Estimates for ideal, clean interfaces

Pd20Te7(01-12)/CdTe(110) junction | estimated r2SCAN+rVV10 (remark: this method failed a lab check: work of separation) | work of separation: 1.13 J m⁻²